{"formula": "rhodium metal (Rh)", "case": "isolated Al impurity", "xc": "ML-r2SCAN", "enthalpy of dissolution of the solute from its elemental form [eV]": -2.01}
{"formula": "Zr", "sg": "P63/mmc", "case": "dilute Mn solute", "xc": "ML-r2SCAN", "enthalpy of dissolution of the solute from its elemental form [eV]": 0.36}
{"formula": "chromium metal (Cr)", "sg": "Im-3m", "case": "isolated P impurity", "xc": "ML-r2SCAN", "enthalpy of dissolution of the solute from its elemental form [eV]": -0.10}
{"formula": "molybdenum (Mo)", "sg": "P6_3/mmc", "case": "isolated Mn impurity", "xc": "ML-r2SCAN", "enthalpy of dissolution of the solute from its elemental form [eV]": 0.28}
{"formula": "calcium (Ca)", "sg": "P6_3/mmc", "case": "isolated Sc impurity", "xc": "ML-r2SCAN", "enthalpy of dissolution of the solute from its elemental form [eV]": 0.70}
{"formula": "germanium (Ge)", "sg": "I4/mmm", "case": "isolated Fe impurity", "xc": "ML-r2SCAN", "enthalpy of dissolution of the solute from its elemental form [eV]": 1.17}
{"formula": "tungsten (W)", "case": "isolated Pd impurity", "xc": "ML-r2SCAN", "enthalpy of dissolution of the solute from its elemental form [eV]": 1.48}